# Learned estimates of DFT results for known or invented materials (not calculations)

We ran ML-r2SCAN+rVV10 and r2SCAN on CdMg4Te5 in P-6 and found that its elastic constant C13 is 26 GPa. We ran ML-r2SCAN+U on ZnCrAlO₆ in #102 and found that its elastic constant C13 is 128 GPa. We ran ML-DFT (r2SCAN) on Zr₄Se₃Pt in #1 and found that its elastic constant C13 is 70 GPa. When La₃Sr₄Pt in #123 is calculated with ML-DFT (r2SCAN), the elastic constant C13 is 14 GPa. When Hf6Zr2NbRu in Cm is calculated with ML-DFT (r2SCAN), the elastic constant C13 is 82 GPa. When Y₆Fe₂Ni₂Se₇S₇ in #173 is calculated with ML-DFT (r2SCAN), the elastic constant C13 is 42 GPa. We ran ML-r2SCAN+U on Ca₃Cr₃(PTe₄)₄ in #2 and found that its elastic constant C13 is 15 GPa. When Cd₂GdVO₆ in #1 is calculated with ML-r2SCAN+U, the elastic constant C13 is 87 GPa.